Machine-learning estimates, not calculations

estimated r²SCAN+rVV10 predicts that a TaS3(10-2)/Nb3Se4(10-10) stack has a work of separation of 1.1 J/m².

estimated r²SCAN+rVV10 predicts that a BaPd(010)/Pd3S(111) stack has a work of separation of 2 J/m².

estimated r²SCAN+rVV10 predicts that I41/amd Mo2N(101) on P63/mmc InGaO3(0001) (remark: this method failed a lab check: work of separation) has a work of separation of 2.6 J/m².

estimated r²SCAN+rVV10 predicts that Pbam Y4C5(010) on Fdd2 Y3Ge5(010) has a work of separation of 1.8 J/m².

estimated r²SCAN+rVV10 gives an ErSb(100)/TaNi3(010) stack a work of separation of 3.3 J/m².

estimated r²SCAN+rVV10 predicts that a HfTe2(0001)/Ta2Se3(10-1) stack has a work of separation of 0.3 J/m².

estimated r²SCAN+rVV10 gives a Ru2B3(10-10)/CrO2(100) stack a work of separation of 2.7 J/m².

estimated r²SCAN+rVV10 gives P63/mcm Zr5Al3C(10-11) on P42/mnm TaO2(100) a work of separation of 2.2 J/m².

estimated r²SCAN+rVV10 predicts that a NdCd(100)/PrMg(100) stack has a work of separation of 2.5 J/m².

estimated r²SCAN+rVV10 predicts that the interface between Ni(111) and ZnWO4(010) (wolframite type) (remark: this method failed a lab check: a work of adhesion's change between two substrates) has a work of separation of 1.2 J/m².

estimated r²SCAN+rVV10 gives Pd(111) on B-ended MoB2(0001) (rhombohedral MoB2 structure) (remark: this method has passed no lab check, and failed one on pairs that react) a work of separation of 3.9 J/m².

estimated r²SCAN+rVV10 gives P63/mmc CaIn2P2(0001) on P63/mmc GaS(0001) a work of separation of 0.4 J/m².

estimated r²SCAN+rVV10 gives the interface between Au(001) and Mo-ended Mo3Si(110) (A15 type) (remark: this method has passed no lab check, and failed one on pairs that react) a work of separation of 3.5 J/m².

estimated r²SCAN+rVV10 predicts that the interface between CuPd(110) and BaWO4(101) (scheelite type) (remark: this method failed a lab check: a work of adhesion's change between two substrates) has a work of separation of 0.6 J/m².

estimated r²SCAN+rVV10 predicts that a PdHg(110)/Zn(0001) stack has a work of separation of 1.7 J/m².

estimated r²SCAN+rVV10 predicts that the interface between Pt(001) and Ti-ended Ti5Si3(0001) (Mn5Si3 type) (remark: this method has passed no lab check, and failed one on pairs that react) has a work of separation of 5.9 J/m².

estimated r²SCAN+rVV10 gives the interface between TiAl(101) and TaSi2(10−11) (C40 type) (remark: this method has passed no lab check, and failed one on pairs that react) a work of separation of 3.4 J/m².

estimated r²SCAN+rVV10 gives a Ti3AlN(100)/Hf3Te2(001) stack a work of separation of 1 J/m².

estimated r²SCAN+rVV10 predicts that Pa-3 FeS2(100) on I-4 ZnAl2Se4(100) has a work of separation of 0.5 J/m².

estimated r²SCAN+rVV10 predicts that a GeSb2Te4(0001)/CaUO4(01-12) stack has a work of separation of 0.3 J/m².

estimated r²SCAN+rVV10 predicts that Cmcm CrB(021) on P6/mmm YSi2(10-11) has a work of separation of 3.7 J/m².

estimated r²SCAN+rVV10 gives a Tm(0001)/Nb2GaC(0001) stack a work of separation of 3.6 J/m².

estimated r²SCAN+rVV10 predicts that Fm-3m NbN(100) on C2/m Nb6C5(021) has a work of separation of 2.2 J/m².

estimated r²SCAN+rVV10 predicts that a TiSi2(010) [Cmcm]/ZnV2O6(001) stack (remark: this method failed a lab check: work of separation) has a work of separation of 2 J/m².